A fitted model's guesses for materials that may not exist (not first-principles results):

ML-r2SCAN, quasi-harmonic to first order predicts that Ta3YP6 (space group P2_1/m) has an αV/3 at 300 K (r2SCAN) of 8.5 ppm/°C. ML-r2SCAN+rVV10 gives the Ti5Si4 (001) (P4_12_12)/Ca3WO6 (001) (P2_1/c) interface (remark: this method failed a lab check) an interfacial work of separation of 2.27 J/m². ML-r2SCAN+rVV10 predicts that MgCaCl4 (space group P2/m) has a shear elastic modulus of 12.0 GPa. ML-r2SCAN+rVV10 predicts that SnBe2S4 (space group I-42m) has a shear elastic modulus of 35.8 GPa. ML-HSE06 + spin-orbit coupling gives the interface of GaAs with InxGa1−xP (x = 0.25) grown on AlAs0.9375P0.0625(001) (remark: this method failed a lab check) a conduction band step from GaAs to In0.25Ga0.75P of 0.26 eV. ML-r2SCAN+U gives FeSbO5 (space group C2/c) an incompressibility of 100 GPa. ML-r2SCAN+rVV10 predicts that bilayer CrTe3 (remark: this method failed a lab check) has a work of adhesion of 0.417 J/m². ML-r²SCAN gives VSc8N9 (space group I4/mmm) an incompressibility of 215 GPa.